Machine-learning estimates, not calculations

Cmcm ScGe(111) on Pm-3m NbIr3(110) | ML-estimated r²SCAN+rVV10 | work of separation: 4 J/m²
LaPt2(111)/RuGa2(001) stack | ML-estimated r²SCAN+rVV10 (remark: this method failed a lab check: work of separation) | work of separation: 3 J/m²
AlP(110)/AlGaAs2(112) [zincblende (110)] stack | ML-estimated r²SCAN+rVV10 | work of separation: 2.1 J/m²
Fm-3m PbTe(111) on I41/a SrMoO4(112) | ML-estimated r²SCAN+rVV10 | work of separation: 0.3 J/m²
Mg3Sb2(0001)/Tl2O(0001) stack | ML-estimated r²SCAN+rVV10 | work of separation: 0.4 J/m²
LaZn(100)/LaPb3(100) stack | ML-estimated r²SCAN+rVV10 | work of separation: 1.9 J/m²
NbTe2(20-1)/ZrIr3(111) stack | ML-estimated r²SCAN+rVV10 | work of separation: 1.9 J/m²
Re(0001)/TlBiTe2(0001) stack | ML-estimated r²SCAN+rVV10 (remark: this method failed a lab check: work of separation) | work of separation: 0.8 J/m²
CaZn2P2(10-11)/BiOBr(001) stack | ML-estimated r²SCAN+rVV10 | work of separation: 0.4 J/m²
Pd7Se2(001)/Cs2TeBr6(111) stack | ML-estimated r²SCAN+rVV10 (remark: this method failed a lab check: work of separation) | work of separation: 0.5 J/m²
Ag2F(10-10)/RuSe2(100) stack | ML-estimated r²SCAN+rVV10 (remark: this method failed a lab check: work of separation) | work of separation: 1.1 J/m²
Sr2Ge(001)/Bi2GeO5(110) stack | ML-estimated r²SCAN+rVV10 | work of separation: 2 J/m²